{"formula": "Sc10Mo7S2", "sg": "I4/mmm", "xc": "ML-r2SCAN+rVV10", "formation energy [eV/atom]": -0.4}
{"formula": "GaMg2AgTe4", "sg": "I-42m, no. 121", "case": "H_i center", "xc": "an ML model of the study of a defect (r2SCAN+rVV10, against HSE06's band edges)", "remark": "further charges may be stable", "mid-gap defect formation energy in the most favourable chemical-potential limit [eV]": 1.9}
{"formula": "ordered Mg0.25Cd0.75O", "sg": "P-43m, no. 215", "case": "Cu_i center", "xc": "an ML model of the study of a defect (r2SCAN, against HSE06's band edges)", "remark": "further charges may be stable", "mid-gap defect formation energy in the most favourable chemical-potential limit [eV]": 0.3}
{"formula": "4H-SiC covered by amorphous SmN0.39O0.91", "xc": "ML-r2SCAN with hybrid band edges", "remark": "a learned potential made the glass; this method failed a lab check; 4f levels left out", "conduction band offset (insulator relative to the semiconductor) [eV]": -0.5}